Estimates, from a fitted model

Columns: ML-estimated band gap [eV]; ML-estimated isotropic shear modulus [GPa]
LiIn2SnAgS6, 2.03, 18.2
Rb0.08Cs0.92PbI3, 1.85, 6.4
BaNa1.4Cu0.6SiSe4, 2.61, 17.3
Hf0.74Ti0.26Se2, 0.49, 23.1
La1.3B0.7Se3, 2.01, 23.9
Nd6Mg(TiSe7)2, 0.81, 30.0
ZnAg2SnPd2S6, 1.24, 19.6
LuAl2O4, 6.67, 110